Surrogate-model predictions

α-quartz GeO2, C(i) diffusion, neutral charge state by ML-estimated HSE06 -> migration barrier 2.39 eV
rhombohedral LiTaO3, S(i) diffusion, 2- charge state by ML-estimated r²SCAN -> migration barrier 1.38 eV
TiO2 (P42/mnm), Pd migration by the interstitial mechanism, rutile, charge +3 by estimated HSE06 -> migration barrier 0.91 eV
monoclinic ZrO2, Na(i) diffusion, 1+ charge state by estimated HSE06 -> migration barrier 2.29 eV
3C-SiC, interstitial vanadium diffusion, 2+ charge state by ML-r²SCAN -> migration barrier 2.71 eV
TiSi2 (Fddd), F migration by the vacancy mechanism, C54, on Si's site, paired with a vacancy of Si by surrogate r²SCAN -> migration barrier 1.2 eV
wurtzite BeO, As(i) diffusion, neutral charge state by ML-estimated r²SCAN -> migration barrier 1.17 eV
zinc blende ZnS, zinc-vacancy-assisted migration of zinc-site titanium, 1- charge state by estimated r²SCAN -> migration barrier 1.52 eV
rhombohedral LaAlO3, Sb(i) diffusion, 1- charge state by surrogate r²SCAN -> migration barrier 0.84 eV
ZnO, S(i) diffusion, 4+ charge state by estimated HSE06 -> migration barrier 1.68 eV
WC-type TaN, nitrogen-vacancy-assisted migration of nitrogen-site antimony by ML-estimated r²SCAN -> migration barrier 4.66 eV
bixbyite In2O3, oxygen-vacancy-assisted migration of oxygen-site selenium, neutral charge state by surrogate r²SCAN -> migration barrier 2.91 eV